Machine-learning estimates, not calculations

| Formula | Method | Remark | W_sep [J m⁻²] |
|---|---|---|---|
| film of Fe3Al(100) [Fm-3m] on PbZrO3(001) [Pbam] | ML-predicted r2SCAN+rVV10 | this method failed a lab check: work of separation | 2.3 |
| Sr(001) on top of MoN(10−10) | ML-predicted r2SCAN+rVV10 | this method has passed no lab check, and failed one on pairs that react | 1.9 |
| film of CdP2(100) [Pna2_1] on AlGaAs2(100) [P-4m2] [zincblende (110)] | ML-predicted r2SCAN+rVV10 | - | 1 |
| film of Pb(100) [Fm-3m] on Ti5Si3(10-10) [P6_3/mcm] | ML-predicted r2SCAN+rVV10 | - | 2.1 |
| Rh(001) on top of LaAlO3(11−20) | ML-predicted r2SCAN+rVV10 | this method failed a lab check: a work of adhesion's change between two substrates | 1.7 |
| film of TaC(100) [Fm-3m] on W2B(101) [I4/mcm] | ML-predicted r2SCAN+rVV10 | - | 3.7 |
| film of Ti2GaN(0001) [P6_3/mmc] on LaSn3(111) [Pm-3m] | ML-predicted r2SCAN+rVV10 | - | 3.2 |
| film of DyH2(111) [Fm-3m] on ScCl3(0001) [R-3] | ML-predicted r2SCAN+rVV10 | this method failed a lab check: work of separation | 0.5 |
| film of Ag2F(01-11) [P-3m1] on SiTe2(0001) [P-3m1] | ML-predicted r2SCAN+rVV10 | - | 0.9 |
| P-6m2 WC(11-20) on C2/m Pt3Si(10-1) | ML-predicted r2SCAN+rVV10 | - | 3.8 |
| P63/mmc Nb2GaC(10-10) on P42/mnm MgF2(110) | ML-predicted r2SCAN+rVV10 | this method failed a lab check: work of separation | 0.8 |
| film of Co(10-10) [P6_3/mmc] on Ti5Si3(10-11) [P6_3/mcm] | ML-predicted r2SCAN+rVV10 | - | 4.5 |
| film of CrO2(101) [P4_2/mnm] on TaNi3(001) [Pmmn] | ML-predicted r2SCAN+rVV10 | - | 3.1 |
| film of TaSi2(10-11) [P6_422] on ZnO2H2(001) [P2_12_12_1] | ML-predicted r2SCAN+rVV10 | this method failed a lab check: work of separation | 1.5 |
| film of Ti2GaC(0001) [P6_3/mmc] on SiGe(110) [F-43m] | ML-predicted r2SCAN+rVV10 | this method failed a lab check: work of separation | 3.9 |
| film of Ca2Ge(100) [Pnma] on HgCdTe2(001) [P-4m2] [zincblende (100)] | ML-predicted r2SCAN+rVV10 | - | 1.3 |
| film of FeSn(10-10) [P6/mmm] on MgGeN2(100) [Pna2_1] | ML-predicted r2SCAN+rVV10 | this method failed a lab check: work of separation | 1.6 |
| film of NiSi(001) [Pnma] on RbNdSe2(10-11) [R-3m] | ML-predicted r2SCAN+rVV10 | this method failed a lab check: work of separation | 0.8 |
| Cd(0001) on top of ZnAl2O4(001) | ML-predicted r2SCAN+rVV10 | this method failed a lab check: a work of adhesion's change between two substrates | 0.5 |
| film of LaScO3(100) [Pnma] on Rb2S(110) [Fm-3m] | ML-predicted r2SCAN+rVV10 | - | 0.9 |
| film of NbGe2(10-10) [P6_222] on V3Sb(110) [Pm-3n] | ML-predicted r2SCAN+rVV10 | - | 5.2 |
| film of ZrB2(10-11) [P6/mmm] on CuAlO2(11-20) [R-3m] | ML-predicted r2SCAN+rVV10 | this method failed a lab check: work of separation | 1.5 |
| Fm-3m Li3Sb(111) on P2/c ScTaO4(010) | ML-predicted r2SCAN+rVV10 | - | 0.9 |
| film of Ru(10-10) [P6_3/mmc] on CaGeN2(100) [I-42d] | ML-predicted r2SCAN+rVV10 | this method failed a lab check: work of separation | 3.6 |
| film of RuAl(100) [Pm-3m] on LuS(100) [Fm-3m] | ML-predicted r2SCAN+rVV10 | - | 3.4 |
| P4/nmm BaHfN2(001) on Fm-3m KBr(100) | ML-predicted r2SCAN+rVV10 | - | 0.3 |
| film of Ag3Sn(001) [Pmmn] on Cd(0001) [P6_3/mmc] | ML-predicted r2SCAN+rVV10 | - | 1.2 |
| F-43m GaSb(111)B on F-43m ZnTe(111)A | ML-predicted r2SCAN+rVV10 | - | 1.6 |
| Ru(0001) on Li2CO3(001) (zabuyelite structure) | ML-predicted r2SCAN+rVV10 | this method failed a lab check: a work of adhesion's change between two substrates | 0.5 |
| film of SrRuO3(100) [Pnma] on Al(100) [Fm-3m] | ML-predicted r2SCAN+rVV10 | - | 2.3 |
| Rh(001) on top of SrMoO4(112) | ML-predicted r2SCAN+rVV10 | this method failed a lab check: a work of adhesion's change between two substrates | 1 |
| film of Hf2Ge(101) [I4/mcm] on MoP(10-10) [P-6m2] | ML-predicted r2SCAN+rVV10 | - | 3.1 |